{"compound": "glassy Ge₃₂N₂₄P₁₂Te₃₂", "method": "ML-r2SCAN+rVV10", "remark": "a learned potential made the glass", "mass density (ρ) [g/cm³]": 4.8}
{"compound": "glassy Sn₀.₃₇In₀.₂₈Al₀.₂₁W₀.₁₄O₁.₈₉₅", "method": "ML-r2SCAN+rVV10", "remark": "a learned potential made the glass", "mass density (ρ) [g/cm³]": 6.2}
{"compound": "glassy Hf₀.₈₃Zr₀.₁₇OxNy (N/(N+O) = 0.46)", "method": "ML-r2SCAN+rVV10", "remark": "a learned potential made the glass", "mass density (ρ) [g/cm³]": 9.3}
{"compound": "amorphous Ti79Zn12Nb9 oxide", "method": "ML-r2SCAN+rVV10", "remark": "a learned potential made the glass", "mass density (ρ) [g/cm³]": 4.2}
{"compound": "amorphous Sn60Sb40 oxide", "method": "ML-r2SCAN+rVV10", "remark": "a learned potential made the glass", "mass density (ρ) [g/cm³]": 6.2}
{"compound": "glassy As₇Ge₁₈S₇₅", "method": "ML-r2SCAN+rVV10", "remark": "a learned potential made the glass", "mass density (ρ) [g/cm³]": 2.5}
{"compound": "glassy Ge₁₈In₁₉S₅₅Se₈", "method": "ML-r2SCAN+rVV10", "remark": "a learned potential made the glass", "mass density (ρ) [g/cm³]": 3.8}
{"compound": "glassy Sr₀.₅₃Zr₀.₄₇O₁.₄₇", "method": "ML-r2SCAN+rVV10", "remark": "a learned potential made the glass", "mass density (ρ) [g/cm³]": 4.8}
{"compound": "glassy Ga₀.₄₂Mg₀.₃₁Zn₀.₂₇O₁.₂₁", "method": "ML-r2SCAN+rVV10", "remark": "a learned potential made the glass", "mass density (ρ) [g/cm³]": 4.6}
{"compound": "glassy Si₀.₅₇Al₀.₂₆B₀.₁₇O₁.₇₈₅", "method": "ML-r2SCAN+rVV10", "remark": "a learned potential made the glass", "mass density (ρ) [g/cm³]": 2.3}
{"compound": "glassy La₀.₃₈Nb₀.₂₅Si₀.₁₉Bi₀.₁₈O₁.₈₄₅", "method": "ML-r2SCAN+rVV10", "remark": "a learned potential made the glass", "mass density (ρ) [g/cm³]": 5.7}
{"compound": "glassy Ge₀.₆₄Sn₀.₃Ga₀.₀₆O₁.₉₇", "method": "ML-r2SCAN+rVV10", "remark": "a learned potential made the glass", "mass density (ρ) [g/cm³]": 4.7}
{"compound": "glassy Ti₀.₆₈Al₀.₂₅Ta₀.₀₇O₁.₉₁", "method": "ML-r2SCAN+rVV10", "remark": "a learned potential made the glass", "mass density (ρ) [g/cm³]": 4.2}
{"compound": "amorphous Si82Y14Al4 oxynitride with 25% N", "method": "ML-r2SCAN+rVV10", "remark": "a learned potential made the glass", "mass density (ρ) [g/cm³]": 3.0}
{"compound": "amorphous In58Sn20Fe18Ga4 oxide", "method": "ML-r2SCAN+rVV10", "remark": "a learned potential made the glass", "mass density (ρ) [g/cm³]": 6.5}
{"compound": "glassy Ti₀.₅₁Ga₀.₃₃Si₀.₁₆O₁.₈₃₅", "method": "ML-r2SCAN+rVV10", "remark": "a learned potential made the glass", "mass density (ρ) [g/cm³]": 3.9}
{"compound": "glassy Si₀.₇₄Y₀.₂₆OxNy (N/(N+O) = 0.36)", "method": "ML-r2SCAN+rVV10", "remark": "a learned potential made the glass", "mass density (ρ) [g/cm³]": 3.4}
{"compound": "glassy Se₇₇Sn₁₂Te₁₁", "method": "ML-r2SCAN+rVV10", "remark": "a learned potential made the glass", "mass density (ρ) [g/cm³]": 4.6}
{"compound": "non-crystalline B₂₀Ti₇₄W₆", "method": "ML-DFT-r2SCAN", "remark": "a learned potential made the glass", "mass density (ρ) [g/cm³]": 5.5}
{"compound": "glassy Ge₁₆S₅₀Se₃₁Sn₃", "method": "ML-r2SCAN+rVV10", "remark": "a learned potential made the glass", "mass density (ρ) [g/cm³]": 3.2}
{"compound": "glassy Hf₀.₃₇La₀.₃₂Al₀.₁₈Zr₀.₁₃O₁.₇₅", "method": "ML-r2SCAN+rVV10", "remark": "a learned potential made the glass", "mass density (ρ) [g/cm³]": 6.9}
{"compound": "glassy Hf₀.₇₄W₀.₂₆O₂.₂₆", "method": "ML-r2SCAN+rVV10", "remark": "a learned potential made the glass", "mass density (ρ) [g/cm³]": 8.1}
{"compound": "glassy S₀.₈Te₀.₁As₀.₁", "method": "ML-r2SCAN+rVV10", "remark": "a learned potential made the glass", "mass density (ρ) [g/cm³]": 2.7}
{"compound": "glassy Si₀.₅₄Al₀.₄₆OxNy (N/(N+O) = 0.32)", "method": "ML-r2SCAN+rVV10", "remark": "a learned potential made the glass", "mass density (ρ) [g/cm³]": 2.9}
{"compound": "glassy Y₀.₅₄Sc₀.₄₆O₁.₅", "method": "ML-r2SCAN+rVV10", "remark": "a learned potential made the glass", "mass density (ρ) [g/cm³]": 4.6}
{"compound": "amorphous Ti59Bi41 oxide", "method": "ML-r2SCAN+rVV10", "remark": "a learned potential made the glass", "mass density (ρ) [g/cm³]": 6.3}
{"compound": "amorphous S62Si22Zn16 oxide", "method": "ML-r2SCAN+rVV10", "remark": "a learned potential made the glass", "mass density (ρ) [g/cm³]": 2.9}
{"compound": "glassy As₅₄Sb₉Te₃₇", "method": "ML-r2SCAN+rVV10", "remark": "a learned potential made the glass", "mass density (ρ) [g/cm³]": 5.4}
{"compound": "glassy La₀.₅₉Hf₀.₃₆Si₀.₀₅O₁.₇₀₅", "method": "ML-r2SCAN+rVV10", "remark": "a learned potential made the glass", "mass density (ρ) [g/cm³]": 7.1}
{"compound": "glassy Ge₂₅Se₆₅Sn₁₀", "method": "ML-r2SCAN+rVV10", "remark": "a learned potential made the glass", "mass density (ρ) [g/cm³]": 4.5}
{"compound": "glassy As₆₃In₂₀Sb₁₇", "method": "ML-r2SCAN+rVV10", "remark": "a learned potential made the glass", "mass density (ρ) [g/cm³]": 5.8}
{"compound": "glassy Ga₃₃Ge₇Se₁₅Te₄₅", "method": "ML-r2SCAN+rVV10", "remark": "a learned potential made the glass", "mass density (ρ) [g/cm³]": 5.2}